| Compound | Symmetry | System | Functional | Remark | Result |
|---|---|---|---|---|---|
| amorphous Ti-Ni-Ta-Si (36 at.% Ni, 17 at.% Ta and 8 at.% Si, balance Ti) | - | - | ML-r²SCAN | a learned potential made the glass | gravimetric density 8.4 g/cc |
| PoF4 | P212121 | - | ML-HSE06 | - | ε_inf 2.9 |
| Al0.5Ga0.5Sb/Al0.875Ga0.125Sb on InAs(110) | - | - | ML-HSE06 + SOC | this method failed a lab check | conduction-band offset (Al0.875Ga0.125Sb minus Al0.5Ga0.5Sb) 0.0 eV |
| Al2O3–crystalline La3ZrN4 interface, interfacial oxygen 4.5 nm⁻² | - | - | ML-r²SCAN | a learned potential made the glass; this method failed a lab check | effective work function 3.7 eV |
| 1L-HfSe2/Pd(100) | - | - | ML-r2SCAN+rVV10 | - | unrelaxed separation energy per unit area 1.4 J m⁻² |
| amorphous Ga-Se-Sb-Te-Sn (21 at.% Se, 20 at.% Sb, 20 at.% Te and 3 at.% Sn, balance Ga) | - | - | ML-HSE06 | a learned potential made the glass | estimated electronic gap not counting tail states 1.7 eV |
| Lu4N5Ti | I4/m, #87 | (310) facet | ML-r²SCAN | - | E_vac − EF 2.2 eV |
| interface of Sr0.5Pb0.5ZrO3 with SrHfO3 on CaZr0.5Ge0.5O3(001) | - | - | an ML model of a dielectric-dependent hybrid + SOC | this method failed a lab check | valence-band offset (Sr0.5Pb0.5ZrO3 minus SrHfO3) 1.4 eV |
| Bi2Mn3O9 | I23 | - | ML-HSE06 | - | estimated VBM–CBM gap 2.3 eV |
| amorphous Co78P11N7B4 | - | - | ML-r²SCAN | a learned potential made the glass | gravimetric density 8.1 g/cc |
| Nb(110) on TiSi(210) (FeB structure) | - | - | ML-r2SCAN+rVV10 | this method failed a lab check | ideal work of separation 3.8 J m⁻² |
| GaHTe | Pnma, #62 | Bi_Te center | an ML model of the study of a defect (r2SCAN+rVV10, against HSE06's band edges, with one trapped carrier's self-interaction removed) | further charges may be stable | mid-gap defect formation energy in the most favourable chemical-potential limit 0.9 eV |
| CaCdO6Sn2 | P2_1/m, #11 | - | ML-HSE06 | - | estimated VBM–CBM gap 3.2 eV |
| Au2Sr2Zn | C2/m, #12 | - | ML-PBEsol + SOC | - | electron-phonon resistivity at 300 K 42 μΩ·cm |
| monolayer GeS on PtTe | - | - | ML-r2SCAN+rVV10 with HSE06 band edges | this method failed a lab check | ΦBn 1.6 eV |
| F7K3Pu | Cm, #8 | - | ML-HSE06 | - | estimated VBM–CBM gap 4.1 eV |
| CaMgO6Si2 | C2/c, #15 | Ca–Mg antisite pair, charge: 0 | ML-r²SCAN | - | close anti-site pair energy 1.3 eV |
| CLa4Sn6 | I-42m, #121 | neutral V_Sn center, tin chemical potential at its upper limit | ML-r²SCAN | - | E_form 0.8 eV |
| Zn0.1875Mg0.8125Se0.6875Te0.3125/ZnSe0.3125Te0.6875 on Hg0.6875Zn0.3125Se(001) | - | - | ML-HSE06 + SOC | this method failed a lab check | valence-band offset (Zn0.1875Mg0.8125Se0.6875Te0.3125 minus ZnSe0.3125Te0.6875) -0.8 eV |
| KCuS₂ | #63 | titanium on the potassium site, under the most favorable growth conditions for the defect | ML-r2SCAN with HSE06 band edges | further charges may be stable | energy of defect formation with the Fermi level at the gap centre 2.8 eV |
| KLi2O10Se2Sm | Pmm2, #25 | neutral V_O center, oxygen chemical potential at its upper limit | ML-r²SCAN | - | E_form 0.7 eV |
| BiPt2O4 | P-1 | - | ML-HSE06 | - | estimated VBM–CBM gap 0.0 eV |
| Cs3NaO9Re2 | P6_3/mmc, #194 | - | ML-r²SCAN | - | ΔEf -2.0 eV/atom |
| CrNaO12V4 | C2/c, #15 | - | ML-r2SCAN+U | - | bulk modulus K 64 GPa |
| amorphous SiO2/HfO2 gate stack with 75% Ca–25% V oxide dipole layer | - | - | ML-r²SCAN | a learned potential made the glass; this method failed a lab check; the HfO2 is largely crystalline | Vth change -0.66 V |
| cubic KZnF3(110)/cubic Mo3Ge(110) junction | - | - | ML-r2SCAN+rVV10 | this method failed a lab check | ideal work of separation 1.7 J m⁻² |
| P4/nmm CaHI(001) on Cmc21 SrBi2Ta2O9(100) | - | - | ML-r2SCAN+rVV10 with HSE06 band edges | - | valence-band offset (CaHI minus SrBi2Ta2O9) 1.6 eV |
| ordered ZnTe0.75Se0.25 | P-43m, #215 | Ge_Se center | an ML model of the study of a defect (r2SCAN+rVV10, against HSE06's band edges) | further charges may be stable | mid-gap defect formation energy in the most favourable chemical-potential limit 1.6 eV |
| quadruple perovskite Cu3O12Ru4Sr | - | - | ML-HSE06 | - | estimated VBM–CBM gap 0.0 eV |
| cubic Cu3TaS4(110) on a monoclinic SrBiO3(010) substrate | - | - | ML-r2SCAN+rVV10 with HSE06 band edges | - | valence-band offset (Cu3TaS4 minus SrBiO3) -0.1 eV |
| tetragonal Nb3B2(100)/cubic Cu(110) junction | - | - | ML-r2SCAN+rVV10 | this method failed a lab check | ideal work of separation 4.1 J m⁻² |
| amorphous zirconium tungsten tin oxide (W/(Zr+W+Sn) = 0.36, Sn/(Zr+W+Sn) = 0.22) | - | - | ML-r2SCAN+rVV10 | a learned potential made the glass | gravimetric density 5.9 g/cc |